Estimates, from a fitted model

# ML-estimated longitudinal sound velocity [km/s]; ML-estimated modulus of compression [GPa]; ML-estimated linear thermal expansion coefficient [10⁻⁶/K]
Ga$_{3}$Ni$_{2}$Rh$_{2}$ = 5.3 172 12.8
SrZn$_{5}$Sb$_{4}$ = 3.52 48.3 17.7
Rb$_{0.8}$Cs$_{0.2}$Cl = 2.96 16.7 39.6
Nd$_{0.08}$La$_{0.92}$ = 2.68 28.1 7.7
potassium erbium tungstate = 4.54 113 10.1
Ba8Hf3In4N5 = 3.49 48.3 13.9
Na$_{2}$Zn$_{2}$Te$_{4}$SnO$_{13}$ = 3.85 43.6 17.5
AlClF$_{4}$ = 4.54 25.5 23.7
BiFeNb = 4.69 141 9.0
HfNa$_{2}$H$_{20}$O$_{13}$ = 4.34 25.2 25.6
Na$_{1.5}$Ca$_{0.09}$Al$_{0.5}$Si$_{2.91}$O$_{8}$ (P$\bar{1}$) = 6.4 60 11.9
Ag$_{2}$Se$_{0.06}$S$_{0.94}$ = 3.05 60 21.6
K3NdSb2S8 = 3.30 20.3 24.4
TlCuAsSe$_{3}$ = 2.65 28.4 16.4
Tm$_{0.75}$Cr$_{0.25}$GeTe$_{3}$ (R$\bar{3}$) = 2.84 32.6 12.9
Mg1.9Zn0.1Si0.49Sn0.5Bi0.01 (Fm-3m) = 5.7 48.5 14.9